As a reference point, TbGaO3 has an ML-estimated elastic constant C11 of 270 GPa.
As a reference point, Cu0.97Au0.03 has an ML-estimated elastic constant C11 of 190 GPa.
As a reference point, CuIF has an ML-estimated elastic constant C11 of 48 GPa.